Q: What does ML-r2SCAN with HSE06's shift give for amorphous SiO2-Ta2O5-GeO2 (molar ratio 48.8:19:32.1) (remark: a learned potential made the glass; this method failed a lab check)?
A: The predicted optical gap E_opt from Tauc extrapolation is 5.3 eV.

Task: estimate the ML-r2SCAN with HSE06's shift result for amorphous Ag74Se21Te5 (remark: a learned potential made the glass; this method failed a lab check).
Answer: predicted optical gap E_opt from Tauc extrapolation 1.5 eV

Task: estimate the ML-r2SCAN with HSE06's shift result for amorphous HfO2-Ta2O5-ZrO2 (molar ratio 65:27.4:7.6) (remark: a learned potential made the glass; this method failed a lab check).
Answer: predicted optical gap E_opt from Tauc extrapolation 4.9 eV

Q: What does ML-r2SCAN with HSE06's shift give for amorphous W50N42In8 oxide (remark: a learned potential made the glass; this method failed a lab check)?
A: The predicted optical gap E_opt from Tauc extrapolation is 3.9 eV.

Q: What does ML-r2SCAN with HSE06's shift give for amorphous Hf39Se48As13 (remark: a learned potential made the glass; this method failed a lab check)?
A: The predicted optical gap E_opt from Tauc extrapolation is 2.3 eV.

Q: What does ML-r2SCAN with HSE06's shift give for amorphous Ti72Ge18Si10 oxide (remark: a learned potential made the glass; this method failed a lab check)?
A: The predicted optical gap E_opt from Tauc extrapolation is 4.2 eV.

Q: What does ML-r2SCAN with HSE06's shift give for amorphous Si95Zn5 oxide (remark: a learned potential made the glass; this method failed a lab check)?
A: The predicted optical gap E_opt from Tauc extrapolation is 6.9 eV.

Q: What does ML-r2SCAN with HSE06's shift give for amorphous Al2O3-P2O5-SiO2-WO3 (molar ratio 44.8:15.2:28.8:11.2) (remark: a learned potential made the glass; this method failed a lab check)?
A: The predicted optical gap E_opt from Tauc extrapolation is 5.0 eV.